Learned estimates of DFT results for real and hypothetical materials (not simulated directly)

When the (100) surface of ScLiTlSiSe4 [I-4] is calculated with ML-r2SCAN+rVV10, the ionisation energy is 5.32 eV.

We ran ML-r2SCANh on orthorhombic AuNa2KO3 [Pnma] and found that its ε_inf is 3.21.

When the (101) surface of tetragonal RhInPd [P42/mmc] is calculated with ML-RPBE, the DFT-RPBE CH3 adsorption energy is 0.96 eV.

When Y2ZrPd3Al3 [Amm2] is calculated with ML-r2SCAN, the plasma energy is 3.52 eV.